Estimates, from a fitted model

We note that SnS1.32Se0.68 has an ML-estimated coefficient of linear thermal expansion of 13 ppm/°C.